Machine-learning estimates, not calculations

{"compound": "C", "space_group": "Fd-3m", "system": "B on C's site next to interstitial O", "method": "ML-estimated HSE06 hybrid DFT", "pairing energy for B_{C}^- + O_{i}^2- ⇌ (B_{C}-O_{i})^3- (positive = bound) [eV]": -1.49}
{"compound": "4H-SiC", "space_group": "P63mc", "system": "N–vacancy pair moving on the C sublattice, -3 charge state", "method": "ML-estimated HSE06 hybrid DFT", "migration barrier [eV]": 4.06}
{"compound": "bixbyite Y2O3", "space_group": "Ia-3", "system": "F_{i} migration, +1 charge state", "method": "surrogate HSE06 hybrid DFT", "migration barrier [eV]": 2.41}
{"compound": "bixbyite In2O3", "space_group": "Ia-3", "system": "C on O's site next to Ca on In's site", "method": "ML-HSE06 hybrid DFT", "pairing energy for Fermi energy at the conduction band edge (positive = bound) [eV]": 1.18}
{"compound": "zinc-blende Si0.5Ge0.5", "system": "N_{i}–Sb_{Si} pair, an ordered alloy", "method": "surrogate HSE06 hybrid DFT", "pairing energy for neutral defects (positive = bound) [eV]": 1.06}
{"compound": "rhombohedral AlLaO3", "system": "Fe_{i}–Br_{O} pair", "method": "ML-estimated HSE06 hybrid DFT", "pairing energy for neutral defects (positive = bound) [eV]": 0.28}
{"compound": "wurtzite GaN", "space_group": "P63mc", "system": "Zn_{Ga}–Mn_{Ga} pair", "method": "estimated HSE06 hybrid DFT", "remark": "shallow levels aren't counted", "(−/2−) thermodynamic transition level above the valence band edge [eV]": 2.28}
{"compound": "ZB GaAs", "system": "F_{i}–Al_{Ga} pair", "method": "ML-HSE06 hybrid DFT", "pairing energy for Fermi energy at the valence band edge (positive = bound) [eV]": 0.24}